Surrogate-model predictions

Calculations on Pnma PdGe(111) on Fd-3m Ge(111) with estimated r²SCAN+rVV10 (remark: this method failed a lab check: work of separation) yield a work of separation of 1.98 J/m².
Calculations on a film of hexagonal Hf$_5$Si$_3$(10$\bar{1}$0) on cubic HoRh(110) with estimated r²SCAN+rVV10 yield a work of separation of 3.32 J/m².
With estimated r²SCAN+rVV10, we obtain for a film of rhombohedral CuInO$_2$(01$\bar{1}$2) on cubic ZnSe(100) a work of separation of 0.65 J/m².
With estimated r²SCAN+rVV10, we obtain for a film of cubic V$_3$Sb(111) on cubic Ti$_3$AlC(111) a work of separation of 4.25 J/m².
Calculations on a film of hexagonal Re(10$\bar{1}$1) on cubic Mo$_3$Ge(100) with estimated r²SCAN+rVV10 yield a work of separation of 5.39 J/m².
With estimated r²SCAN+rVV10, we obtain for a film of hexagonal PbI$_2$(0001) on cubic NaCl(100) a work of separation of 0.17 J/m².
Calculations on a film of tetragonal SnO$_2$(110) on trigonal HfSe$_2$(0001) with estimated r²SCAN+rVV10 yield a work of separation of 0.31 J/m².
With estimated r²SCAN+rVV10, we obtain for a film of cubic Au(100) on tetragonal Ba$_2$CaWO$_6$(110) (remark: this method failed a lab check: work of separation) a work of separation of 1.03 J/m².
Calculations on a film of monoclinic Ta$_6$S(10$\bar{1}$) on monoclinic InTaO$_4$(110) with estimated r²SCAN+rVV10 (remark: this method failed a lab check: work of separation) yield a work of separation of 2.32 J/m².
With estimated r²SCAN+rVV10, we obtain for a film of orthorhombic Ti$_3$B$_4$(001) on tetragonal Ta$_2$Ni(110) a work of separation of 3.98 J/m².
Calculations on a film of cubic TiTc(110) on hexagonal WSe$_2$(0001) with estimated r²SCAN+rVV10 (remark: this method failed a lab check: work of separation) yield a work of separation of 1.2 J/m².
Calculations on a film of cubic CuCl(111)A on cubic AlP(111)A with estimated r²SCAN+rVV10 yield a work of separation of 1.27 J/m².
Calculations on Mg(0001) on a corundum-structured Al$_2$O$_3$(0001) substrate with estimated r²SCAN+rVV10 (remark: this method failed a lab check: a work of adhesion's change between two substrates) yield a work of separation of 1.02 J/m².
Calculations on a film of cubic Ni(110) on tetragonal ZrO$_2$(100) with estimated r²SCAN+rVV10 (remark: this method failed a lab check: work of separation) yield a work of separation of 1.66 J/m².
Calculations on a film of tetragonal HfH$_2$(101) on monoclinic Cu$_6$Sn$_5$(001) with estimated r²SCAN+rVV10 yield a work of separation of 1.92 J/m².
With estimated r²SCAN+rVV10, we obtain for a film of hexagonal Zr(10$\bar{1}$0) on cubic HfN(100) a work of separation of 3.03 J/m².
With estimated r²SCAN+rVV10, we obtain for a film of cubic Fe$_3$Si(110) on orthorhombic MoO$_3$(100) (remark: this method failed a lab check: work of separation) a work of separation of 2.25 J/m².
With estimated r²SCAN+rVV10, we obtain for a film of cubic YPt$_2$(111) on cubic HoHg(111) a work of separation of 3.73 J/m².
With estimated r²SCAN+rVV10, we obtain for a film of cubic RuAl(100) on monoclinic As$_2$Se$_3$(010) (remark: this method failed a lab check: work of separation) a work of separation of 3.14 J/m².
With estimated r²SCAN+rVV10, we obtain for a film of cubic AuZn(100) on cubic PdAs$_2$(100) a work of separation of 2.21 J/m².
With estimated r²SCAN+rVV10, we obtain for a film of cubic K(100) on hexagonal GaN(10$\bar{1}$0) (remark: this method failed a lab check: work of separation) a work of separation of 0.92 J/m².
With estimated r²SCAN+rVV10, we obtain for I-42m Cu2CdGeTe4(110) on Fm-3m BaF2(110) a work of separation of 0.44 J/m².
Calculations on I4/mmm In(001) on Pmn21 AgCd2GaS4(010) with estimated r²SCAN+rVV10 (remark: this method failed a lab check: work of separation) yield a work of separation of 0.61 J/m².
Calculations on a film of cubic Ir(111) on tetragonal Pt$_2$Si(112) with estimated r²SCAN+rVV10 yield a work of separation of 3.77 J/m².